CF6NaTl in P312 by ML-r2SCAN shifted to the HSE06 gap -> long-wavelength birefringence 0.0101
LaN3Sc4O12 in Pm by ML-r²SCAN -> estimated hydrostatic deformation potential of the gap (dE_g/dlnV) -0.11 eV
Pd(001) on TiSi2(010) (C54 structure) by ML-r2SCAN+rVV10 -> separation between the metal and substrate slabs 1.31 angstrom
B2Rh5 in C2/c by ML-r²SCAN -> small-sphere absorption in water over the 700–1350 nm range 3.09 μm²/μm³
TiNb3Cr8 in P3m1 by ML-r²SCAN -> real dielectric function ε1(633 nm) 7.1
As5Cu6Sr2 in I4/mmm by ML-r²SCAN -> root-mean-square Fermi velocity 5.43 ×10⁵ m/s
C3Ga2Ti5 in R-3m by ML-r²SCAN -> real dielectric function ε1(633 nm) 6.3
S3SnSr4 in I4/mmm by ML-r2SCAN+rVV10 -> optical reflectivity R at 550 nm 23.9 %
B12ClCs3H12 in Pbcn by ML-r2SCAN shifted to the HSE06 gap -> long-wavelength birefringence 0.0047
AlCr3GaSi2 in Imm2 by ML-r²SCAN -> resistivity × MFP, worst axis 95 ×10⁻¹⁶ Ω m²
Co6InSn2Y6 in P4mm by ML-r²SCAN -> total magnetic moment per atom 0.006 μB per atom
cubic HfN(100) deposited on NiN(100) (Fm-3m), fit 2 by ML-r2SCAN+rVV10 -> contact potential across the interface -2.44 eV
SbSeTe2Ti4 in P2/m by ML-r2SCAN+rVV10 -> estimated Eg^SOC 0.00 eV
GaMg2NbO6 in R3 by ML-r2SCAN+U and HSE06 -> electronic polarizability 12.3 Å³ per formula unit
O4PdRu2 in P4/ncc by ML-r²SCAN -> linear birefringence 0.135
ordered Ba1.5Ca1.5Tm4O9 in P42/nmc by ML-r²SCAN -> refr. index 1.97
BiO6PdSb in P-31c by ML-r²SCAN -> Debye temperature 415 K
Hf6In2S16Y3 in P-31m by ML-r2SCAN+rVV10 -> Debye temperature 227 K
film of Sr(001) on Sn-terminated orthorhombic perovskite-structured CaSnO3(010) by ML-r2SCAN+rVV10 (remark: this method failed a lab check) -> equilibrium wetting angle θeq 0 degrees
In2MnPd8 in C2/m by ML-r²SCAN -> universal anisotropic index 1.61
GaSb/InxAl1−xAs (x = 0.8125) heterojunction (substrate: InP(001)) by ML-HSE06 + SOC -> estimated Eg(In0.8125Al0.1875As) 0.75 eV
Mg2Pd3Si in Cmmm by ML-r²SCAN -> B 127 GPa
BaGePtSn2 in I4mm by ML-r²SCAN -> lightness (L*) 79.0
NaLuTe2 in P63/mmc, at 300 K by ML-r2SCAN+rVV10 -> lattice thermal conductivity at a grain size of 100 nm 1.80 W/mK